Estimates, from a fitted model

Columns: ML-estimated band gap E_g [eV]; ML-estimated relative permittivity; ML-estimated bulk modulus [GPa]
InP0.1Sb0.9: 0.20 17.0 49.8
SrHg0.9Mg0.1GeSe4: 2.3 13.7 37.2
TlTeI: 1.4 25.0 18.3
K1.95Cl0.05PdN2: 1.3 8.9 34.8
I4/mmm Ca2.2Zn0.8Ni2Cl2O4: 3.0 10.7 72
LaSn3N4.75O0.25: 1.8 22.9 158
Rb2HfCl6: 5.3 7.3 14.6
Li2CdGa2CuSe6: 2.1 9.4 47.8
Zn0.46Be0.54Se: 3.8 8.3 76
SnRb4I2Br4Cl2: 2.2 6.8 10.7
MoK2H4O6: 4.3 5.9 21.7
InBi2Se4Cl: 1.1 52 39.3
InZnCsSe3: 2.5 9.0 22.3
Na4CdSi2Se6: 2.7 9.7 27.1
YBe3P3: 0.62 18.8 92
BaYb2S4: 2.4 14.4 64
LaCl0.86OF0.14: 5.6 13.2 83
K2NaInCl6: 4.5 7.0 20.2
PrEu4As3O10: 1.9 12.5 80
Sb1.8As0.2Cd: 0.53 29.3 36.2
Sn2.7Fe0.3PO4F3: 3.0 13.8 21.9
Ba2SbO2: 1.1 17.0 41.5
Lu0.9Dy0.1VO4: 3.7 10.7 143
P2/c Zn0.7Cd0.3WO4: 3.8 15.6 152